Formula & Space group & System & Theory & Remark & Result \\
\hline
P42/mnm ZnF2(110) on Pnma Nd2S3(101) & - & - & ML-r2SCAN+rVV10 & this method failed a lab check & work of separation (WoS) 1.02 J/m^2 \\
B$_{2}$Cu$_{8}$P$_{4}$S$_{21}$ & No. 5 & - & ML-r2SCAN+U & - & conduction-band effective mass 3.4 m₀ \\
Cu$_{2}$MgSSiTe$_{3}$ & No. 8 & - & ML-r2SCAN meta-GGA & - & valence-band hole effective mass 0.56 m₀ \\
GaO$_{5}$SrTa & No. 15 & O-on-Ta antisite, optimal growth conditions for forming the defect & ML-r2SCAN with HSE06 band edges & further charges may be stable & formation energy (E$_{F}$ = E$_{g}$/2) 6.25 eV \\
Ca$_{5}$Ge$_{9}$O$_{46}$Ti$_{16}$ & No. 148 & - & ML-r2SCAN meta-GGA & - & r2SCAN-calculated ε$_{inf}$ 5.07 \\
Bi$_{3}$N$_{5}$O$_{10}$Rh$_{2}$Si$_{5}$ & No. 15 & - & ML-r2SCAN meta-GGA & - & predicted band gap E$_{g}$ 1.39 eV \\
amorphous Si56Ca39Zr5 oxynitride with 23% N & - & - & ML-r2SCAN with HSE06's shift & a learned potential made the glass; this method failed a lab check & predicted optical band gap (Tauc) 4.80 eV \\
Cr$_{7}$Mn$_{6}$Si$_{10}$Zn & No. 127 & - & ML-r2SCAN meta-GGA & - & E$_{form}$ -0.23 eV per atom \\
Si0.78125Ge0.21875/Si0.5625Ge0.4375 on Ge(001) & - & - & ML-HSE06 with spin–orbit coupling & this method failed a lab check & VBO (Si$_{0.78125}$Ge$_{0.21875}$ − Si$_{0.5625}$Ge$_{0.4375}$) -0.10 eV \\
O$_{6}$TaV$_{2}$ & No. 38 & - & ML-r2SCAN+U & - & valence-band hole effective mass 3.17 m₀ \\
a-Sn-Mg-In-O (cation ratio Sn:Mg:In = 64:27:9) & - & - & ML-r2SCAN with HSE06's shift & a learned potential made the glass; this method failed a lab check & predicted optical band gap (Tauc) 2.56 eV \\
single-layer PtSe$_{2}$ supported on Sn(101) & - & - & ML-r2SCAN+rVV10 & - & energy per unit area to separate the interface into unrelaxed slabs 0.48 J/m^2 \\
BaCuGaF7 & C2/c & neutral Ga vacancy, Ga-rich & ML-r2SCAN meta-GGA & - & E$_{f}$ 9.62 eV \\
β-(Al$_{x}$Ga$_{1-x}$)$_{2}$O$_{3}$ (x = 0.625)/β-(Al$_{x}$Ga$_{1-x}$)$_{2}$O$_{3}$ (x = 0.375) heterojunction, pseudomorphic on β-AlGaO$_{3}$(010) & - & - & an ML model of a dielectric-dependent hybrid with spin–orbit coupling & this method failed a lab check & VBO (β-Al$_{1.25}$Ga$_{0.75}$O$_{3}$ − β-Al$_{0.75}$Ga$_{1.25}$O$_{3}$) -0.10 eV \\
AsMg$_{3}$Sb & No. 194 & - & ML-r2SCAN+rVV10 & - & E$_{form}$ -0.60 eV per atom \\
Sb$_{2}$Sc$_{6}$Zn & No. 189 & - & ML-r2SCAN meta-GGA & - & E$_{form}$ -0.68 eV per atom \\
HgTe$_{8}$Zn$_{7}$ & No. 216 & La-on-Hg substitution & ML-r2SCAN+rVV10 with HSE06 band edges & further charges may be stable & (+1/0) CTL above the VBM 1.56 eV \\
Ca$_{6}$Nb$_{9}$Y$_{10}$Zn$_{2}$ & No. 166 & - & ML-r2SCAN meta-GGA & - & predicted band gap E$_{g}$ 0.00 eV \\
I4/mmm VNi3(001) on Pnnm RuAs2(010) & - & - & ML-r2SCAN+rVV10 with HSE06 band edges & this method failed a lab check & n-type Schottky barrier height -0.04 eV \\
Ca$_{30}$FeNiO$_{32}$ & No. 123 & - & ML-r2SCAN+U & without LO-TO splitting & maximum zone-center phonon frequency (no LO-TO splitting) 515 cm⁻¹ \\
Ga$_{3}$Ca gate on HfO$_{2}$ & - & - & ML-r2SCAN meta-GGA & a learned potential made the glass; this method failed a lab check & eWF 3.31 eV \\
Li$_{2}$SSe$_{2}$Zr & No. 71 & - & ML-r2SCAN meta-GGA & - & conduction-band effective mass 0.51 m₀ \\
Li$_{2}$O$_{4}$W (1-10) & No. 2 & - & ML-r2SCAN+rVV10 & - & surface energy 0.46 J/m^2 \\
Hf2Ir2Si3 & Cmcm & neutral Ir vacancy, Ir-rich & ML-r2SCAN meta-GGA & - & E$_{f}$ 2.20 eV \\